ML-r²SCAN+rVV10 gives a Li(100) [Im$\bar{3}$m]/CaS(100) [Fm$\bar{3}$m] stack, fit 2 (remark: this method failed a lab check) a work of separation per unit area of 0.5 J/m².

ML-r²SCAN+rVV10 predicts that R-3m KErS2(10-14) on I-42d CuGaSe2(110) (remark: this method failed a lab check) has a work of separation per unit area of 0.6 J/m².

ML-r²SCAN+rVV10 gives a Sr$_{3}$P$_{4}$(110) [Fdd2]/Bi$_{2}$TeO$_{5}$(100) [Aem2] stack (remark: this method failed a lab check) a work of separation per unit area of 0.8 J/m².

ML-r²SCAN+rVV10 gives a LiF(100) [Fm$\bar{3}$m]/YAlO$_{3}$(100) [Pnma] stack (remark: this method failed a lab check) a work of separation per unit area of 0.8 J/m².

ML-r²SCAN+rVV10 predicts that a Sr$_{3}$Sn$_{2}$O$_{7}$(100) [Cmcm]/Ba$_{2}$CaWO$_{6}$(001) [I4/m] stack (remark: this method failed a lab check) has a work of separation per unit area of 2.3 J/m².

ML-r²SCAN+rVV10 gives a WSe$_{2}$(0001) [P6$_{3}$/mmc]/CoF$_{2}$(100) [P4$_{2}$/mnm] stack (remark: this method failed a lab check) a work of separation per unit area of 0.3 J/m².

ML-r²SCAN+rVV10 predicts that Fd-3m ZnGa2O4(100) on R-3m NaLuS2(10-14) (remark: this method failed a lab check) has a work of separation per unit area of 1.5 J/m².

ML-r²SCAN+rVV10 predicts that a ZrGeTe$_{4}$(010) [Cmc2$_{1}$]/CuAu(110) [P4/mmm] stack (remark: this method failed a lab check) has a work of separation per unit area of 0.9 J/m².

ML-r²SCAN+rVV10 predicts that a ScVO$_{4}$(100) [I4$_{1}$/amd]/BeO(10$\bar{1}$0) [P6$_{3}$mc] stack (remark: this method failed a lab check) has a work of separation per unit area of 0.9 J/m².

ML-r²SCAN+rVV10 predicts that a Cu$_{2}$ZnSiTe$_{4}$(001) [I$\bar{4}$2m]/CrB(010) [Cmcm] stack (remark: this method failed a lab check) has a work of separation per unit area of 2.4 J/m².

ML-r²SCAN+rVV10 predicts that Pmc21 ScAlN2(010) [wurtzite (10-10)] on F-43m CdS(100), fit 2 (remark: this method failed a lab check) has a work of separation per unit area of 1.5 J/m².

ML-r²SCAN+rVV10 gives an Ag$_{3}$PS$_{4}$(100) [Pmn2$_{1}$]/SnS$_{2}$(0001) [P$\bar{3}$m1] stack (remark: this method failed a lab check) a work of separation per unit area of 0.3 J/m².

ML-r²SCAN+rVV10 predicts that a Ba$_{2}$CaWO$_{6}$(101) [I4/m]/BaI$_{2}$(100) [Pnma] stack (remark: this method failed a lab check) has a work of separation per unit area of 0.5 J/m².

ML-r²SCAN+rVV10 predicts that a SrO$_{2}$(001) [I4/mmm]/Al$_{2}$O$_{3}$(11$\bar{2}$3) [R$\bar{3}$c] stack (remark: this method failed a lab check) has a work of separation per unit area of 1.2 J/m².

ML-r²SCAN+rVV10 gives Pm-3m TbHg(111) on I-42d CuAlTe2(110) (remark: this method failed a lab check) a work of separation per unit area of 1.7 J/m².

ML-r²SCAN+rVV10 gives a PdGe(101) [Pnma]/ZnGa$_{2}$O$_{4}$(100) [Fd$\bar{3}$m] stack (remark: this method failed a lab check) a work of separation per unit area of 1.6 J/m².

ML-r²SCAN+rVV10 predicts that a CoAl(110) [Pm$\bar{3}$m]/Re(10$\bar{1}$1) [P6$_{3}$/mmc] stack, fit 3 (remark: this method failed a lab check) has a work of separation per unit area of 5.2 J/m².

ML-r²SCAN+rVV10 predicts that an InAs(100) [F$\bar{4}$3m]/CaSnO$_{3}$(010) [Pnma] stack (remark: this method failed a lab check) has a work of separation per unit area of 1.2 J/m².

ML-r²SCAN+rVV10 gives a PaAs(100) [Fm$\bar{3}$m]/HfRu(110) [Pm$\bar{3}$m] stack (remark: this method failed a lab check) a work of separation per unit area of 3.0 J/m².

ML-r²SCAN+rVV10 predicts that P-3m1 Ag2F(01-11) on P21 Te2O5(001) (remark: this method failed a lab check) has a work of separation per unit area of 0.7 J/m².

ML-r²SCAN+rVV10 predicts that a Ta$_{2}$Si(112) [I4/mcm]/FeP$_{2}$(010) [Pnnm] stack (remark: this method failed a lab check) has a work of separation per unit area of 3.4 J/m².

ML-r²SCAN+rVV10 predicts that Pm-3m ZrRh3(100) on P-4m2 InGaP2(100) [zincblende (110)] (remark: this method failed a lab check) has a work of separation per unit area of 3.7 J/m².

ML-r²SCAN+rVV10 gives Pnma Sr2Ge(010) on P42/nmc HfO2(100) (remark: this method failed a lab check) a work of separation per unit area of 1.5 J/m².

ML-r²SCAN+rVV10 gives a RuB$_{2}$(100) [Pmmn]/Bi$_{2}$OS$_{2}$(001) [P4/nmm] stack (remark: this method failed a lab check) a work of separation per unit area of 1.4 J/m².

ML-r²SCAN+rVV10 predicts that a CdO(100) [Fm$\bar{3}$m]/SrTiO$_{3}$(110) [Pm$\bar{3}$m] stack (remark: this method failed a lab check) has a work of separation per unit area of 1.0 J/m².

ML-r²SCAN+rVV10 predicts that an AlGaAs$_{2}$(100) [P$\bar{4}$m2] [zincblende (110)]/TiO$_{2}$(110) [P4$_{2}$/mnm] stack (remark: this method failed a lab check) has a work of separation per unit area of 0.8 J/m².

ML-r²SCAN+rVV10 gives an Ag$_{2}$O(110) [Pn$\bar{3}$m]/HfGeTe$_{4}$(010) [Cmc2$_{1}$] stack (remark: this method failed a lab check) a work of separation per unit area of 0.7 J/m².

ML-r²SCAN+rVV10 predicts that a Ga$_{2}$AsP(112) [P$\bar{4}$m2] [zincblende (110)]/Na$_{3}$PaF$_{8}$(110) [I4/mmm] stack (remark: this method failed a lab check) has a work of separation per unit area of 0.5 J/m².

ML-r²SCAN+rVV10 predicts that Fm-3m ScN(100) on R-3m Ba3V2O8(0001) (remark: this method failed a lab check) has a work of separation per unit area of 0.5 J/m².

ML-r²SCAN+rVV10 gives P-3m1 HfS2(0001) on Fm-3m RbH(110), fit 3 (remark: this method failed a lab check) a work of separation per unit area of 0.3 J/m².

ML-r²SCAN+rVV10 gives a Mg(10$\bar{1}$1) [P6$_{3}$/mmc]/BaTi$_{2}$O$_{5}$(10$\bar{1}$) [C2] stack, fit 2 (remark: this method failed a lab check) a work of separation per unit area of 1.3 J/m².

ML-r²SCAN+rVV10 predicts that a KI(100) [Fm$\bar{3}$m]/ZnSe(110) [F$\bar{4}$3m] stack (remark: this method failed a lab check) has a work of separation per unit area of 0.2 J/m².